Neural-network predictions for known or invented materials (not calculations)

We ran ML-r2SCANh on HScF2 [P63/mmc] and found that its εs is 9. When AgAl(SeO4)2 [C2/m] (at 300 K) is calculated with ML-DFT (r2SCAN), the lattice thermal conductivity without isotope scattering is 1.5 W m⁻¹ K⁻¹. We ran an ML model of a dielectric-dependent hybrid with spin–orbit coupling on the interface of β-Al1.25Ga0.75O3 with β-Al0.75Ga1.25O3 grown on β-Ga2O3(−201) (remark: this method failed a lab check) and found that its CBO (β-Al0.75Ga1.25O3 relative to β-Al1.25Ga0.75O3) is -0.5 eV. When a (20-1)-oriented surface of monoclinic NdBr2I [Pm] is calculated with ML-r2SCAN+rVV10, the surface energy γ is 0.2 J m⁻². When a-Si0.88Y0.06Sr0.04Al0.02O1.92 is calculated with an ML model of a learned potential, the density (d) is 2.4 g/cm^3. When a (114)-oriented surface of orthorhombic RbCO2F [Pnma] is calculated with ML-r2SCAN+rVV10, the E_vac − E_VBM is 6.2 eV. We ran ML-DD-RSH-CAM on Sn on Te's site in Ag2SnTe3 [Cmc21] (remark: further charges may be stable) and found that its (-/0) thermodynamic transition level above the valence band edge is 0.5 eV. When amorphous Ga12Si11As67Te10 is calculated with ML-hybrid DFT (HSE06) (remark: a learned potential made the glass), the estimated bandgap energy with band tails omitted is 1.7 eV. When tetragonal copper gallium aluminum oxide CuGaAlO4 [P4_122] is calculated with ML-DFT (r2SCAN), the average linear thermal expansion coefficient at 300 K is 6 ppm/°C. We ran ML-r2SCAN+rVV10 on amorphous Ge18Se56Te26 (remark: a learned potential made the glass) and found that its E is 15 GPa. When the (011) surface of LaLu4Hg2BiS11 [P2/c] is calculated with ML-DFT (r2SCAN), the E_vac − E_VBM is 5.8 eV. We ran ML-r2SCAN+rVV10 on monoclinic MgWO4(010) with a cubic Rb2Te(111) overlayer (remark: this method failed a lab check) and found that its separation work is 0.3 J m⁻². When a-Mg0.58Ga0.42O1.21 is calculated with ML-DFT (r2SCAN) (remark: a learned potential made the glass), the static dielectric constant is 11. When PbTiO3/PbSn0.5Ti0.5O3 on PbSn0.5Ti0.5O3(001) is calculated with an ML model of a dielectric-dependent hybrid with spin–orbit coupling (remark: this method failed a lab check), the VBO (PbTiO3 relative to PbSn0.5Ti0.5O3) is 0.2 eV. We ran ML-DFT (r2SCAN) on a (013)-oriented surface of orthorhombic chromium rhenium sulfide CrRe2S2 [Pbcm] and found that its work function is 4.8 eV. When monoclinic HfS3(001) with a cubic ZrC(100) overlayer is calculated with ML-r2SCAN+rVV10 (remark: this method failed a lab check), the separation work is 0.6 J m⁻². When tetragonal titanium rhenium antimonide Ti3Re3Sb2 [I4/mcm] is calculated with ML-r2SCAN+rVV10, the average linear thermal expansion coefficient at 300 K is 7 ppm/°C. When the CoAl(110)/CaTiO3(001) interface is calculated with ML-r2SCAN+rVV10 with HSE06 band edges, the n-SBH is 0.1 eV. We ran ML-DFT (r2SCAN) on a neutral Co vacancy in Co2HfSn [Fm-3m] (Co-rich) and found that its formation enthalpy is 0.7 eV. We ran ML-DFT (r2SCAN) on monoclinic niobium selenide Nb2Se3 [P2_1/m] and found that its rigidity modulus is 43 GPa. We ran ML-r2SCAN with HSE06's shift on a-B9Si13Te78 (remark: a learned potential made the glass; this method failed a lab check) and found that its estimated Tauc optical gap is 0.8 eV. When monoclinic K2H4Br3Cl3 [C2/c] is calculated with ML-r2SCAN+rVV10, the enthalpy of formation is -1.0 eV/atom. When orthorhombic Hf3Sc2V2Cr3B14 [Fmmm] is calculated with ML-DFT (r2SCAN), the plasma energy ħω_p is 2.5 eV. We ran ML-r2SCAN with HSE06 band edges on a C_N center in orthorhombic indium aluminum nitride In2AlN3 [Imm2] (remark: further charges may be stable) and found that its (0/+) thermodynamic transition level above the valence band edge is 0.5 eV.